Machine-learning estimates, not calculations

rhombohedral Sb(011̄5) on orthorhombic TaB(001) by ML-predicted r2SCAN+rVV10 -> work of separation W_sep 2.2 J/m²
Fm-3m ScS(100) on P4/nmm ZrSiSe(001) by ML-predicted r2SCAN+rVV10 -> work of separation W_sep 1.1 J/m²
cubic TbN(100) on cubic BN(100) by ML-predicted r2SCAN+rVV10 -> work of separation W_sep 4.4 J/m²
monoclinic Sr₂Ru₃O₁₀(100) on cubic Si(111) by ML-predicted r2SCAN+rVV10 (remark: this method failed a lab check: work of separation) -> work of separation W_sep 2.9 J/m²
orthorhombic Sc₂S₃(001) on orthorhombic Sr₂GeSe₄(010) by ML-predicted r2SCAN+rVV10 -> work of separation W_sep 0.7 J/m²
Ca(111) on V-ended V3Si(001) (A15 structure) by ML-predicted r2SCAN+rVV10 (remark: this method has passed no lab check, and failed one on pairs that react) -> work of separation W_sep 2.1 J/m²
Im-3m K(110) on Immm LiC(101) by ML-predicted r2SCAN+rVV10 (remark: this method failed a lab check: work of separation) -> work of separation W_sep 0.4 J/m²
cubic ZrIr₃(100) on cubic HoTe(100) by ML-predicted r2SCAN+rVV10 -> work of separation W_sep 3 J/m²